orthorhombic La3NO7 (space group Cmcm) was studied in ML-r2SCAN meta-GGA, where its transverse sound speed equals 2.89 km/s.
monoclinic MgSc2GeO6 (space group P21/c) was studied in ML-r2SCAN meta-GGA, where its mean longitudinal polar phonon equals 76.0 meV.
monoclinic Bi5AgMn3Te3Se8 (space group C2) (temp. 300 K) was studied in ML-r²SCAN+rVV10, where its median speed (heat carriers) equals 1.34 km/s.
YMg8Zn4 (space group I4/mmm) was studied in ML-r2SCAN meta-GGA, where its resistivity times mean free path equals 17.4 ×10⁻¹⁶ Ω m².